Q: What does ML-r2SCAN+rVV10 with HSE06 band edges give for tetragonal BAsO4(100) on monoclinic LaTaO4(001)?
A: The hole barrier from BAsO4 into LaTaO4 is -2.40 eV.

Q: What does ML-r2SCAN+rVV10 with HSE06 band edges give for trigonal CaMg2Bi2(10-11) on orthorhombic ScAlN2(100) [wurtzite (11-20)]?
A: The hole barrier from CaMg2Bi2 into ScAlN2 is 2.22 eV.

Q: What does ML-r2SCAN+rVV10 with HSE06 band edges give for cubic CaF2(110) on rhombohedral NaHoS2(10-14), lattice match 2 (remark: 4f levels left out)?
A: The hole barrier from CaF2 into NaHoS2 is -4.75 eV.

Q: What does ML-r2SCAN+rVV10 with HSE06 band edges give for orthorhombic BaMgF4(010) on monoclinic NdPO4(001) (remark: 4f levels left out)?
A: The hole barrier from BaMgF4 into NdPO4 is -2.06 eV.

Q: What does ML-r2SCAN+rVV10 with HSE06 band edges give for P-3m1 HfSe2(0001) on F-43m GaP(110)?
A: The hole barrier from HfSe2 into GaP is -0.14 eV.

Task: estimate the ML-r2SCAN+rVV10 with HSE06 band edges result for cubic MgS(100) on cubic Cu3TaTe4(100).
Answer: hole barrier from MgS into Cu3TaTe4 -1.09 eV

Q: What does ML-r2SCAN+rVV10 with HSE06 band edges give for Fm-3m SrO(100) on Pmc21 AlGaN2(010) [wurtzite (10-10)]?
A: The hole barrier from SrO into AlGaN2 is -0.61 eV.

Task: estimate the ML-r2SCAN+rVV10 with HSE06 band edges result for orthorhombic Tl2BeF4(001) on cubic SrO(100).
Answer: hole barrier from Tl2BeF4 into SrO -1.38 eV

Q: What does ML-r2SCAN+rVV10 with HSE06 band edges give for trigonal ThCu2P2(0001) on orthorhombic Ta3N5(001)?
A: The hole barrier from ThCu2P2 into Ta3N5 is 0.93 eV.

Task: estimate the ML-r2SCAN+rVV10 with HSE06 band edges result for Fm-3m HfO2(110) on Cmce BaSiN2(010).
Answer: hole barrier from HfO2 into BaSiN2 -2.90 eV

Task: estimate the ML-r2SCAN+rVV10 with HSE06 band edges result for trigonal Pr2O2Se(0001) on trigonal Ac2O3(0001) (remark: 4f levels left out).
Answer: hole barrier from Pr2O2Se into Ac2O3 1.52 eV

Task: estimate the ML-r2SCAN+rVV10 with HSE06 band edges result for orthorhombic Y3TaO7(110) on hexagonal MoSe2(0001).
Answer: hole barrier from Y3TaO7 into MoSe2 -1.83 eV

Task: estimate the ML-r2SCAN+rVV10 with HSE06 band edges result for tetragonal SmSF(001) on cubic SrTiO3(100) (remark: 4f levels left out).
Answer: hole barrier from SmSF into SrTiO3 -0.10 eV

Q: What does ML-r2SCAN+rVV10 with HSE06 band edges give for tetragonal BaSe3(100) on monoclinic ScAl3N4(010) [wurtzite (11-20)]?
A: The hole barrier from BaSe3 into ScAl3N4 is 1.17 eV.

Q: What does ML-r2SCAN+rVV10 with HSE06 band edges give for P21/c Ba2TiO4(001) on I4/mmm Sr2ZnN2(001)?
A: The hole barrier from Ba2TiO4 into Sr2ZnN2 is -3.10 eV.

Task: estimate the ML-r2SCAN+rVV10 with HSE06 band edges result for cubic TaRuSb(110) on orthorhombic BaBr2(001).
Answer: hole barrier from TaRuSb into BaBr2 3.08 eV

Task: estimate the ML-r2SCAN+rVV10 with HSE06 band edges result for cubic PbF2(110) on orthorhombic LaScO3(001).
Answer: hole barrier from PbF2 into LaScO3 -0.99 eV

Task: estimate the ML-r2SCAN+rVV10 with HSE06 band edges result for cubic LiF(100) on InSe(0001) [P-6m2].
Answer: hole barrier from LiF into InSe -3.82 eV

Q: What does ML-r2SCAN+rVV10 with HSE06 band edges give for P-3m1 La2O3(0001) on P42/mbc PdSe(001)?
A: The hole barrier from La2O3 into PdSe is -1.47 eV.

Task: estimate the ML-r2SCAN+rVV10 with HSE06 band edges result for tetragonal ZnF2(100) on cubic C(100).
Answer: hole barrier from ZnF2 into C -3.17 eV

Q: What does ML-r2SCAN+rVV10 with HSE06 band edges give for F-43m InP(110) on Fm-3m BaO(100)?
A: The hole barrier from InP into BaO is 1.01 eV.

Task: estimate the ML-r2SCAN+rVV10 with HSE06 band edges result for Fm-3m RbBr(110) on 4H SiC(10-10).
Answer: hole barrier from RbBr into SiC -2.06 eV

Task: estimate the ML-r2SCAN+rVV10 with HSE06 band edges result for HfO2(100) [Pca21] on rhombohedral B(10-11).
Answer: hole barrier from HfO2 into B -4.26 eV

Task: estimate the ML-r2SCAN+rVV10 with HSE06 band edges result for hexagonal Zr2N2S(0001) on rhombohedral Bi2Se3(0001).
Answer: hole barrier from Zr2N2S into Bi2Se3 0.19 eV